Surrogate-model predictions for known or invented materials (not simulated directly)

At the ML-r2SCAN with HSE06 band edges level, the point defect Ca_In in In2CaS4 (space group Cccm) (remark: further charges may be stable) shows a transition level above valence band (0/-1) of 0.78 eV.
According to ML-r2SCAN meta-GGA, a dilute Y solute in Ca (space group Im-3m) has a heat of solution from its element of 0.77 eV.
According to ML-r2SCAN meta-GGA, La6Co2Ge (space group Cm) has a mean linear thermal expansion at 300 K of 10.7 ppm/K.
At the ML-r2SCAN meta-GGA level, Ta2AcCsO7 (space group P4/mmm) shows an energy of formation of -3.24 eV per atom.
At the ML-r2SCAN meta-GGA level, Ba3Zn9As8 (space group P-3m1) shows a bulk modulus of 60 GPa.
At the ML-r2SCAN meta-GGA level, the a-ZrO2/BiRu interface (remark: a learned potential made the glass; this method failed a lab check) shows an effective work function of 4.34 eV.
At the ML-r2SCAN+rVV10 level, the Y2O (10-17) surface (space group R-3m) shows a work function of 2.96 eV.
According to ML-r2SCAN meta-GGA, the Mo9Mn2Ta18P3N2 (211) surface (space group I4/mmm) has a surface energy of 2.91 J/m².
According to ML-r2SCANh, Al72AsO72N23 (space group P3m1) (remark: without LO-TO splitting) has a top optical phonon of 967 cm⁻¹.
According to ML-r2SCAN meta-GGA, the (100) surface of RbK2IrH6 (space group Fm-3m) has a surface energy of 0.32 J/m².
At the ML-r2SCAN meta-GGA level, the Mg7Pt16La6 (110) surface (space group Fm-3m) shows a surface energy of 1.24 J/m².
At the ML-r2SCAN with HSE06 band edges level, NbC/c-BN(001) (remark: this method failed a lab check) shows an electron barrier of 2.82 eV.